These calculated values have been blurred a little, so none is exact

Crystal & Space group & System & Method & Remark & Result \\
\hline
wurtzite GaN & - & Li_Ga substitutional defect and the C_Ga substitutional defect side by side & approximate HSE06 & - & (0/-1) level measured from the valence band maximum 1.79 eV \\
cubic Y2O3 & - & Zr on Y's site next to a vacancy of O & approximate HSE06 & - & ε(+2/+1) measured down from the conduction band edge 2.06 eV \\
hexagonal La2O3 & P-3m1 & oxygen vacancy beside strontium in place of one lanthanum atom & approximate HSE06 & - & reaction energy gain for Sr_La(-1) + v_O(0) → Sr_La–v_O(-1) 0.24 eV \\
m-ZrO2 & - & Ge_Zr-Sc_Zr complex & approximate HSE06 & the host may rearrange around Ge_Zr–Sc_Zr(+1) & binding energy (positive if they attract) (Ge_Zr(+1) + Sc_Zr(0) → Ge_Zr–Sc_Zr(+1)) 0.71 eV \\
theta-Al2O3 & - & vacant O site next to a V_O vacancy & approximate HSE06 & v_O–v_O(+4) has rearranged away from the named sites; v_O–v_O(+4) may not be converged & binding energy with the Fermi level at the valence band's top -0.88 eV \\
bixbyite In2O3 & Ia-3 & missing O atom beside Mg at an In site & approximate HSE06 & - & binding energy (positive if they attract) (Mg_In(-1) + v_O(+2) → Mg_In–v_O(+1)) 0.86 eV \\
HfO2 & Pca21 & Ti in place of one Hf atom beside substitutional Al on the Hf sublattice & approximate HSE06 & - & binding energy associated with Al_Hf(0) + Ti_Hf(0) → Al_Hf–Ti_Hf(0) 0.27 eV \\
romarchite (SnO) & - & Y at a Sn site paired with substitutional Y on the Sn sublattice & approximate HSE06 & - & +2/0 ionization level above the VBM 0.51 eV \\
HfZrO4 & Pc & Sc on Hf's site next to a vacancy of O, an ordered alloy & approximate HSE06 & - & binding energy for Sc_Hf(-1) + v_O(+2) → Sc_Hf–v_O(+1) 0.58 eV \\
α-quartz GeO2 & P3121 & first-neighbour pair formed by the H interstitial and a single H interstitial & approximate HSE06 & - & Fermi-level-dependent binding energy at mid-gap -0.53 eV \\
BN & P63/mmc & interstitial Mn atom, q = +2, hexagonal, unpaired electrons: 5 & approximate r2SCAN & - & energy barrier for diffusion (excluding formation) (within the (0 0 1) plane) 0.07 eV \\
4H-SiC & P63mc & Si vacancy and one B atom in place of a host C atom side by side & approximate HSE06 & B_C–v_Si(-2) can rearrange into a lower defect; B_C–v_Si can rearrange into a lower defect; v_Si can rearrange into a lower defect & energy lowering upon pairing, B_C(-1) + v_Si(-1) → B_C–v_Si(-2) 0.07 eV \\
orthorhombic Si2N2O & - & C on N's site next to C on N's site & approximate HSE06 & - & complex binding energy for total charge -1 0.22 eV \\
germanium & - & complex of a S_Ge substitution and an O atom at an interstitial site & approximate HSE06 & - & binding energy (positive if they attract) (between neutral defects) -0.1 eV \\
diamond cubic Si & Fd-3m & Ge on Si's site next to interstitial Li & approximate HSE06 & - & charge-neutral pair binding energy 0.1 eV \\
β-Ga2O3 & C2/m & titanium substituting for gallium next to a hydrogen atom at an interstitial site & approximate HSE06 & - & binding energy (positive if they attract) (Fermi level at the host's own trapped hole's level) -0.62 eV \\
ZnS & F-43m & Se migration by the vacancy mechanism, zinc-blende, on S's site, paired with a vacancy of S, charge 0 & approximate HSE06 & The r2SCAN search in 64 sites also met a path whose top is at only about 2.9 eV; The lowest form's or the saddle's largest moves, in the smaller cell and then in HSE06, add up to over 0.8 Å, so HSE06's value is less sure & hopping barrier for long-range diffusion (in all three dimensions) 3.25 eV \\
rock-salt MgO & - & B_Mg-F_O pair & approximate HSE06 & B_Mg–F_O can rearrange into a lower defect & stabilization energy of the pair in B_Mg(-1) + F_O(+1) → B_Mg–F_O(0) 1.54 eV \\
zinc-blende BAs & - & As on B's site next to interstitial H & approximate HSE06 & - & binding energy (Fermi level at the conduction band's bottom) 0.82 eV \\
MoS2 & P63/mmc & Ta on interstitial sites with charge 0, bulk 2H, unpaired electrons: 5 & approximate r2SCAN & In r2SCAN a form with the displaced host atom further from the guest, or the host further rearranged, lies up to 0.6 eV below the lowest compact form; If the spin changes on the way, to 1 unpaired electrons, the barrier in r2SCAN could be as low as 1.76 eV; If the spin changes on the way, to 3 unpaired electrons, the barrier in r2SCAN could be as low as 1.78 eV & migration enthalpy (within the (0 0 1) plane) 2.46 eV \\
cubic diamond (C) & - & silicon in place of one carbon atom beside beryllium replacing a carbon atom & approximate HSE06 & - & binding energy (positive if they attract) (Be_C(-2) + Si_C(0) → Be_C–Si_C(-2)) -2.55 eV \\
zinc-blende GaP & - & substitutional tellurium on the phosphorus sublattice next to tellurium substituting for phosphorus & approximate HSE06 & - & binding energy of the pair in charge state +2 -0.24 eV \\
low quartz (SiO2) & - & sulfur on the oxygen site paired with a potassium interstitial & approximate HSE06 & the host may rearrange around S_O–K_i(-1); the host may rearrange around K_i(-1) & complex binding energy for total charge -1 0.99 eV \\
Cu2O & Pn-3m & H_i interstitial & approximate HSE06 & the host may rearrange around H_i(-1) & 0/-1 thermodynamic level (from VBM) 1.28 eV \\
HfSiO4 & I41/amd & B on the Si site next to substitutional B on the Si sublattice & approximate HSE06 & the host may rearrange around B_Si–B_Si(+1); a lower state of B_Si–B_Si(+1) may be missing & complex binding energy, B_Si(0) + B_Si(+1) → B_Si–B_Si(+1) 1.97 eV \\
Cu & Fm-3m & zinc hopping via vacancies, fcc, on Cu's site, paired with a vacancy of Cu & approximate r2SCAN & - & long-range migration barrier (in all three dimensions) 0.98 eV \\
wurtzite AlN & - & B on Al's site next to Ca on Al's site & approximate HSE06 & - & E(+1/0) − E_VBM 0.67 eV \\
β-Si3N4 & - & complex of C replacing a Si atom and a missing Si atom & approximate HSE06 & C_Si–v_Si(+2) can rearrange into a lower defect; the host may rearrange around C_Si–v_Si(+2); C_Si–v_Si(+1) can rearrange into a lower defect; the host may rearrange around C_Si–v_Si(+1); C_Si–v_Si can rearrange into a lower defect & energy of the +2/+1 transition below the conduction band bottom 5.24 eV \\
InP & - & vacancy-mediated Al_In (V_In partner) carrying total charge -3, zinc-blende & approximate r2SCAN & - & migration barrier (in all three dimensions) 1.83 eV \\
wurtzite ZnO & P63mc & complex of Sn occupying one Zn site and one Li atom in place of a host Zn atom at nearest-neighbour separation & approximate HSE06 & Li_Zn probably holds its hole too weakly here & binding energy associated with Li_Zn(-1) + Sn_Zn(+2) → Li_Zn–Sn_Zn(+1) 1.31 eV \\
zinc-blende GaAs & - & nearest-neighbor pair of a Zn atom occupying a Ga site and Zn at a Ga site & approximate HSE06 & - & binding energy (positive if they attract) (Fermi level at the valence band's top) 0.01 eV \\
zircon, ZrSiO4 & - & F_O-V_Zr complex & approximate HSE06 & the host may rearrange around F_O–v_Zr(+2); a lower state of F_O–v_Zr(+2) may be missing; the host may rearrange around v_Zr(+1); a lower state of v_Zr(+1) may be missing & pair binding energy (F_O(+1) + v_Zr(+1) → F_O–v_Zr(+2)) 1.22 eV \\